Throughout this document, values are a machine-learned model's estimates of what the named functional would produce, not calculations or measurements. Some random noise has been added.

At the ML-estimated DFT-HSE06 level, the pairing energy for neutral pair from neutral constituents (positive means attraction) for the (Ni<sub>i</sub> + S<sub>N</sub>) complex in h-BN (P6<sub>3</sub>/mmc, no. 194) is about 1.1 eV.
The binding energy (neutral pair from neutral constituents, energy released on pairing) for a nickel–niobium defect pair (Ni(i)–Nb(Al)) in alpha-alumina (R-3c, rhombohedral), according to ML-estimated DFT-HSE06, is 1.9 eV.
ML-estimated DFT-HSE06 predicts the complex binding energy (neutral defects, isolated defects minus complex) for the F interstitial paired with a Ta-on-Al substitution in alpha-Al2O3 (R-3c, no. 167) to be 7.5 eV.
The binding energy of the complex (positive if bound) for neutral pair from neutral constituents that ML-estimated DFT-HSE06 assigns to the Ti-Si pair (Ti_Y–Si_O) in cubic yttrium(III) oxide is about 3.9 eV.
In this work, the Eb (> 0 is attractive) for neutral pair from neutral constituents for a B–Au defect pair (BAl–AuAl) in wurtzite AlN at the ML-estimated DFT-HSE06 level is about 1.0 eV.
